Machine-learning estimates for real and hypothetical materials (not first-principles results):

1. Ca7La28Mg19In in P-31m: ML-r2SCAN meta-GGA ε_2^inter(0.5 eV) 84
2. orthorhombic PdFeMgLa7 in Pmm2: ML-r2SCAN meta-GGA N(E_F) 1.03 per eV per atom
3. tetragonal AuCu2La5 in I4/mcm: ML-r2SCAN meta-GGA ε_2^inter(0.75 eV) 72
4. trigonal PtFe2BaAs2 in P-31m: ML-r2SCAN meta-GGA real part of the dielectric constant at a wavelength of 633 nm 3.4
5. monoclinic Sn2Fe4Sc in P21: ML-r2SCAN meta-GGA binding energy per atom relative to free atoms (SOC included) 4.16 eV atom⁻¹
6. orthorhombic SnAg2Te2S in Cmc21: ML-r2SCAN+rVV10 phonon free energy at 100 K 10.7 meV/atom
7. CsCuSe2 in P21/c, neutral Cs vacancy, Cs-rich: ML-r2SCAN meta-GGA energy of formation with atoms fixed at their unrelaxed positions 3.54 eV
8. cubic GaPdMg4 in F-43m: ML-r2SCAN meta-GGA interconnect figure of merit ρλ 20.9 ×10⁻¹⁶ Ω m²
9. rhombohedral Au2Ru7Zr6Y4Li30 in R-3m: ML-r2SCAN meta-GGA intensity reflection coefficient at 650 nm 60.3 %
10. monoclinic VTa5ScN11 (11-1) in C2/m, from the bulk band edges: ML-HSE06 hybrid DFT EA 4.47 eV
11. tetragonal NiCo5FeHf in I4/mmm: ML-r2SCAN meta-GGA intensity reflection coefficient at 633 nm 60.2 %
12. trigonal TiMnLiF6 in P321: ML-r2SCAN+U μ_0M 0.428 T